Machine-learning estimates, not calculations

alpha-quartz SiO2 (No. 154), Si-site B complexed with O-site Te by surrogate HSE => binding energy for B_Si^• + Te_O^•• -> (B_Si-Te_O)^••• (isolated defects minus complex) 4.02 eV
rocksalt MgO, Mg-site Li complexed with the N interstitial by surrogate HSE => binding energy for Li_Mg′ + N_i^• -> (Li_Mg-N_i)^× (isolated defects minus complex) 1.19 eV
monoclinic Ga2O3, Ga-site W complexed with an O self-interstitial by estimated HSE (remark: shallow levels aren't counted) => transition level (+3/+1) below E_c 2.7 eV
HfZrO4 (Pc), C on O's site next to Cu on Hf's site, an ordered alloy by surrogate HSE (remark: shallow levels aren't counted) => transition level (+4/+3) above E_v 1.81 eV
wurtzite GaN (P63mc), Sr on Ga's site next to interstitial H by estimated HSE (remark: shallow levels aren't counted) => donor level (+1/0) below E_c 2.99 eV
WSe2 (No. 194), Ga interstitial migration, bulk 2H, singly positive by estimated HSE => migration barrier 1.4 eV
cuprite Cu2O, Cu-site Li complexed with the Co interstitial by ML-predicted HSE (remark: shallow levels aren't counted) => double donor level (+2/+1) above E_v 0.55 eV
Sc2O3 (Ia-3), F migration by the vacancy mechanism, bixbyite, on O's site, paired with a vacancy of O, charge +3 by estimated HSE => migration barrier 1.06 eV
wurtzite AlN (P63mc), Ga on N's site next to Zr on Al's site by surrogate HSE => binding energy for Ga_N′′ + Zr_Al^× -> (Ga_N-Zr_Al)′′ (isolated defects minus complex) 1.11 eV
diamond cubic Si, substitutional Au dopant complexed with a substitutional Au dopant by estimated HSE (remark: shallow levels aren't counted) => donor level (+1/0) above E_v 0.07 eV
CaF2 (No. 225), vanadium interstitial migration, fluorite-type, net charge +5 by ML-predicted HSE => migration barrier 2.45 eV
ferroelectric orthorhombic HfO2, O-site S complexed with the vanadium interstitial by ML-HSE (remark: shallow levels aren't counted) => triple acceptor level (−2/−3) above E_v 5.74 eV
bixbyite In2O3, In-site La complexed with In-site Mo by ML-predicted HSE => binding energy for Fermi level at the host's own trapped hole's level (isolated defects minus complex) -0.04 eV
Si2N2O (No. 36), Ru interstitial migration, orthorhombic, net charge 0 by ML-estimated r²SCAN => migration barrier 0.7 eV
h-BN (P63/mmc), Ag on B's site next to Sc on B's site by surrogate HSE => binding energy for Ag_B^× + Sc_B^× -> (Ag_B-Sc_B)^× (isolated defects minus complex) 1.28 eV
GaAs (No. 216), As-vacancy-assisted migration of As-site Cl, zinc-blende, singly negative by ML-HSE => migration barrier 2.77 eV
diamond (C), substitutional F dopant complexed with a C self-interstitial by surrogate HSE => binding energy for p-type limit, E_F = E_v (isolated defects minus complex) 4.01 eV
α-SnO (P4/nmm), Re on Sn's site next to a vacancy of O by ML-estimated HSE => binding energy for Re_Sn^• + v_O^× -> (Re_Sn-v_O)^• (isolated defects minus complex) 0.3 eV
beta-Si3N4 (No. 176), N-site Ga complexed with the Fe interstitial by estimated HSE => binding energy for Ga_N^× + Fe_i^• -> (Ga_N-Fe_i)^• (isolated defects minus complex) 1.19 eV
InGaZnO4 (No. 10), Zn-site Al complexed with Ga-site K, ordered arrangement of the alloy atoms by ML-HSE => binding energy for Al_Zn^• + K_Ga′ -> (Al_Zn-K_Ga)^× (isolated defects minus complex) 0.63 eV
ZrO2 (No. 137), Cr interstitial migration, tetragonal, singly positive by ML-estimated r²SCAN => migration barrier 2.17 eV
A-type La2O3, O-site As complexed with O-site Te by ML-predicted HSE (remark: shallow levels aren't counted) => transition level (+1/−1) above E_v 2.94 eV
Ge (No. 227), C interstitial migration, diamond-cubic, doubly positive by ML-estimated r²SCAN => migration barrier 0.65 eV
cubic BAs (No. 216), As on the B site complexed with As-site F by ML-HSE => binding energy for neutral pair from neutral constituents (isolated defects minus complex) 3.41 eV
alpha-Al2O3 (No. 167), Al-site Ca complexed with Al-site Mo by ML-HSE => binding energy for Ca_Al′ + Mo_Al^•• -> (Ca_Al-Mo_Al)^• (isolated defects minus complex) 1.08 eV
4H-SiC, C-site O complexed with the Mn interstitial by ML-HSE (remark: shallow levels aren't counted) => donor level (+1/0) above E_v 2.37 eV
ZnSe (No. 216), Co interstitial migration, zinc-blende, singly positive by surrogate r²SCAN => migration barrier 0.53 eV
rutile SnO2, Sn-site C complexed with Sn-site Y by ML-predicted HSE (remark: shallow levels aren't counted) => double donor level (+2/+1) below E_c 2.65 eV
zincblende SiGe, Ge-site In complexed with a missing Ge atom, ordered arrangement of the alloy atoms by surrogate HSE => binding energy for neutral pair from neutral constituents (isolated defects minus complex) 0.82 eV
HfSiO4 (I41/amd), Ni on Si's site next to W on Hf's site by ML-HSE => binding energy for neutral pair from neutral constituents (isolated defects minus complex) 3.39 eV
rutile TiO2, Ti-site Mo complexed with the C interstitial by ML-predicted HSE => binding energy for Mo_Ti^× + C_i^× -> (Mo_Ti-C_i)^× (isolated defects minus complex) 0.63 eV
cubic InP (No. 216), In-site Ge complexed with In-site Nb by surrogate HSE => binding energy for n-type limit, E_F = E_c (isolated defects minus complex) 0.03 eV